ML estimates for materials that may not exist (not first-principles results):

We ran ML-HSE06+D3 on BiSbB<sub>2</sub>O<sub>6</sub> [Pmn2<sub>1</sub>] and found that its estimated electronic band gap E<sub>g</sub> with SOC included is 3.76 eV. We ran ML-r2SCAN+U on Ni<sub>2</sub>SrRb<sub>3</sub>F<sub>9</sub> [P-3m1] and found that its estimated electronic band gap E<sub>g</sub> with SOC included is 5.26 eV.